compound; functional; remark; work of interfacial separation [J m⁻²]
cubic CaS (100) covered by tetragonal PtS (110); ML-r²SCAN+rVV10; this method failed a lab check; 0.8
cubic TiIr3 (100) covered by rhombohedral RbNdS2 (10-14); ML-r²SCAN+rVV10; this method failed a lab check; 2.0
orthorhombic InS (010) covered by rhombohedral KPrO2 (10-14), fit 4; ML-r²SCAN+rVV10; this method failed a lab check; 0.6
P6/mmm LaCu2(10-11) on F-43m GaAs(110); ML-r²SCAN+rVV10; this method failed a lab check; 1.8